Estimates from a network trained on simulations for known or invented materials (not first-principles results)

[ML-r²SCAN+U] LiZnPaO4 (No. 146): estimated minimum vertical gap between the valence and conduction bands = 3.66 eV
[ML-r²SCAN+U] BiNi2AlP2O10 (No. 11): F_vib including zero-point energy at 298 K = 63 meV/atom
[ML-r²SCAN shifted to the HSE06 gap + SOC] CaAs6PtI12 (No. 148): birefringence at a wavelength of 589 nm = 0.31
[ML-r2SCAN] AlTaMoIn (No. 216): elastic constant C12 = 158 GPa
[ML-r2SCAN] HfNb3GaN4 (No. 129): elastic constant C11 = 469 GPa
[ML-r²SCAN+rVV10 shifted to the HSE06 gap] VOH3 (No. 29): theoretical maximum power conversion efficiency of a 0.5 μm thick solar cell from direct absorption = 12.3 %
[ML-r2SCAN] RaZnOTe (No. 186): elastic constant C33 = 66 GPa
[ML-r2SCAN] La9In2Sn (No. 123): minimum unscreened plasma energy over polarizations = 3.17 eV
[ML-r2SCAN] KRu4Ga2As2 (No. 139): product of resistivity and electron mean free path along the most favourable axis = 13.0 ×10⁻¹⁶ Ω m²
[ML-r²SCAN+rVV10] ordered SnTe0.75Se0.25 (No. 6): estimated minimum vertical gap between the valence and conduction bands = 0.58 eV
[ML-r²SCAN shifted to the HSE06 gap] BaCd(SO4)2 (No. 147): real part of the refractive index at 589 nm with the electric field perpendicular to c = 1.65
[ML-r²SCAN+rVV10] P21/c GeS2(001) on P212121 BaGeO3(001): interface dipole potential = 0.66 eV
[ML-r2SCAN] Mg7Sn2As2 (No. 35): ρ_calc = 3.53 g cm⁻³
[ML-r²SCAN + SOC] AlGeTaO6 (No. 163): k-linear conduction-band spin-splitting coefficient = 0.0000 eV Å
[ML-r²SCAN+U] BaLa2NiO5 (No. 71): ∂E_g/∂p = -42 meV/GPa
[ML-r2SCAN] Co2AlSn (No. 225): ΔE_f with SOC = -0.13 eV atom⁻¹